Estimates, from a fitted model

Columns: ML-estimated formation enthalpy [eV atom⁻¹]; ML-estimated bulk modulus K [GPa]; ML-estimated total thermal conductivity [W/(m K)]
LuS3Rh is -1.4, 110, 3.7
Cs2HgBrCl2 is -1.7, 15, 0.34
TiAlV2 is -0.22, 130, 22
PtWN2 (P63mc, no. 186) is -0.18, 280, 22
Er2TeS2 is -2.1, 56, 2.4
FeBr is -0.57, 22, 3.0
Ni2TiH2O5 is -1.8, 120, 3.6
Nb4Fe2SiSb6 is -0.34, 130, 2.2
TlO is -0.78, 59, 2.0
Ba2SmReO6 is -2.9, 150, 2.5
Sc0.4Zr0.4F3.6 is -3.7, 43, 3.2
ScTe13 is -0.18, 26, 4.5
Cs2RbSbCl6 is -1.8, 14, 0.36
Ir2S2O7 is -1.0, 68, 9
BaIn is -0.51, 24, 10
AlZn2Cl7 is -1.6, 14, 1.0